Output of a DFT surrogate for known or invented materials

Calculations on a pair of In_Co and Co_In antisite defects in LaCoIn in P-62m (charge: 0) with ML-r²SCAN yield a formation energy of a close antisite pair of 0.82 eV.
Calculations on a pair of La_Gd and Gd_La antisite defects in lanthanum gadolinium oxide in Pnma (charge: 0) with ML-r²SCAN yield a formation energy of a close antisite pair of 0.63 eV.
With ML-r²SCAN, we obtain for Ca and La on each other's sites in CaLa2N in P-3m1 (charge: 0) a formation energy of a close antisite pair of 0.15 eV.
With ML-r²SCAN, we obtain for a pair of Ni_Ge and Ge_Ni antisite defects in Ni2HfGe in Cmcm (charge: 0) a formation energy of a close antisite pair of 1.60 eV.